Surrogate-model predictions

Task: estimate the ML-predicted HSE06 result for the S_C substitutional defect and Be at an interstitial site side by side in 4H-SiC.
Answer: binding energy of the pair in charge state +4 -1.9 eV

Q: What does ML-estimated HSE06 give for the La_Sc-Li_Sc pair in C-type Sc2O3?
A: The energy released by the reaction La_Sc(0) + Li_Sc(+1) → La_Sc–Li_Sc(+1) is 0.93 eV.

Q: What does ML-estimated HSE06 give for a complex of a Ca atom occupying a Zr site and the Zr vacancy in monoclinic ZrO2 (P21/c)?
A: The charge-conserving binding energy for Ca_Zr(-2) + v_Zr(-2) → Ca_Zr–v_Zr(-4) is 0.29 eV.

Task: estimate the ML-estimated HSE06 result for Sn replacing a Si atom paired with Sn replacing a Si atom in quartz (SiO2) (P3221).
Answer: binding energy with pair and constituents neutral -0.15 eV

Q: What does estimated HSE06 give for Ga substituting for Ti in the first coordination shell of the I-on-O substitution in rutile TiO2 (P42/mnm)?
A: The binding energy (positive if they attract) (Ga_Ti(-1) + I_O(+3) → Ga_Ti–I_O(+2)) is 0.66 eV.

Task: estimate the ML-estimated HSE06 result for an extra Ni atom between lattice sites immediately neighbouring substitutional Li on the Ge site in quartz-type GeO2.
Answer: binding energy (positive if they attract) (Li_Ge(-1) + Ni_i(+1) → Li_Ge–Ni_i(0)) 3.81 eV

Q: What does estimated HSE06 give for the nearest-neighbour pair of an extra Na atom between lattice sites and Ge on the Si sublattice in β-Si3N4?
A: The binding energy, neutral complex from neutral partners is 0.78 eV.

Q: What does estimated HSE06 give for Ge on Ga's site next to Te on As's site in zinc-blende GaAs?
A: The binding energy for E_F pinned at mid-gap is -0.48 eV.

Task: estimate the estimated HSE06 result for Ge on Ga's site next to Mn on Ga's site in wurtzite GaN (P63mc).
Answer: Fermi-level-dependent binding energy at mid-gap 0.52 eV

Task: estimate the ML-predicted HSE06 result for one Na atom in place of a host Hf atom immediately neighbouring Fe at a site normally held by Hf in polar orthorhombic HfO2.
Answer: Fermi-level-dependent binding energy at the host's own trapped hole's level 0.32 eV

Task: estimate the surrogate HSE06 result for W on the In site beside a La atom occupying an In site in bixbyite In2O3.
Answer: complex binding energy with E_F at the host's own trapped hole's level -0.05 eV

Task: estimate the ML-HSE06 result for a complex of substitutional Ti on the Ga sublattice and a Co_i interstitial in InGaZnO4 (P2/m) (an ordered alloy).
Answer: complex binding energy with E_F at mid-gap -0.74 eV

Q: What does ML-estimated HSE06 give for the 1NN complex of the Cr_i defect with the V_O defect in β-Ga2O3?
A: The energy released by the reaction v_O(0) + Cr_i(+1) → v_O–Cr_i(+1) is 0.59 eV.

Q: What does ML-predicted HSE06 give for Zn in place of one Al atom paired with a Be atom at an interstitial site in α-Al2O3?
A: The energy released by the reaction Zn_Al(0) + Be_i(+2) → Zn_Al–Be_i(+2) is 0.42 eV.

Q: What does ML-predicted HSE06 give for silicon replacing an oxygen atom beside carbon on the tin site in rutile SnO2 (P42/mnm)?
A: The binding energy (positive if they attract) (C_Sn(0) + Si_O(-1) → C_Sn–Si_O(-1)) is 2.48 eV.

Q: What does ML-predicted HSE06 hybrid DFT give for an interstitial vanadium atom next to the vacancy in silicon (Si)?
A: The binding energy (positive if they attract) (v_Si(0) + vanadium_i(+1) → v_Si–vanadium_i(+1)) is 2.42 eV.